Compound	Space group	Theory	Predicted band gap [eV]
Cs10Sr3Mn5Cl30	P-3m1	ML-HSE	0.04